# Neural-network predictions

AgIn8(PF6)7F6 (P1, No. 1), migration of the F vacancy, ion charge: -1, path: the easiest by ML-HSE06 on a learned potential's paths → migration barrier 0.3 eV
BaO (Fm-3m, No. 225), migration of the O vacancy, ion charge: -2, path: the easiest by ML-r²SCAN on a learned potential's paths → migration barrier 0.8 eV
ScY3O6 (P21/m), O migration by the interstitial mechanism, path: the easiest by ML-HSE06 on a learned potential's paths → migration barrier 1.0 eV
ZnTiO3 (R-3, No. 148), migration of the O vacancy, ion charge: -2, path: the easiest by ML-r²SCAN+U on a learned potential's paths → migration barrier 0.8 eV
ZrGe2 (Cmcm, No. 63), migration of the Ge vacancy, path: the easiest by ML-r²SCAN on a learned potential's paths → migration barrier 0.3 eV
LaY9MgGeC (C2/m, No. 12), interstitial C diffusion, path: the easiest by ML-r²SCAN on a learned potential's paths → migration barrier 0.9 eV
Ca2SiO4 (R-3), O migration by the vacancy mechanism, charge: 1, path: the easiest by ML-r²SCAN on a learned potential's paths → migration barrier 0.6 eV
Al3GaSb4 (P-43m, No. 215), migration of the Sb vacancy, ion charge: -3, path: the easiest by ML-r²SCAN+rVV10 on a learned potential's paths → migration barrier 1.9 eV
Zr3Si3Ir2Ru (P-62m), Zr migration by the vacancy mechanism, path: the easiest by ML-r²SCAN on a learned potential's paths → migration barrier 3.2 eV
Bi2MnGeS6 (R3), Ge migration by the vacancy mechanism, charge: 2, path: the easiest by ML-HSE06 on a learned potential's paths → migration barrier 1.2 eV
Sr2In2O5 (Ima2, No. 46), migration of the Sr vacancy, ion charge: 2, path: the easiest by ML-r²SCAN on a learned potential's paths → migration barrier 1.6 eV
MgAs2O6 (Cmc21, No. 36), migration of the Mg vacancy, ion charge: 1, path: the easiest by ML-r²SCAN on a learned potential's paths → migration barrier 1.9 eV
Mg2SiO4 (Pnma, No. 62), migration of the Mg vacancy, ion charge: 2, path: the easiest by ML-HSE06 on a learned potential's paths → migration barrier 0.8 eV
CTi3N4 (Pm-3m, No. 221), migration of the N vacancy, path: the easiest by ML-r²SCAN on a learned potential's paths → migration barrier 1.6 eV
La3GaO6 (Cmc21, No. 36), migration of the O vacancy, ion charge: -2, path: the easiest by ML-r²SCAN on a learned potential's paths → migration barrier 0.6 eV
SrSe (Fm-3m, No. 225), migration of the Se vacancy, ion charge: -2, path: the easiest by ML-HSE06 on a learned potential's paths → migration barrier 1.8 eV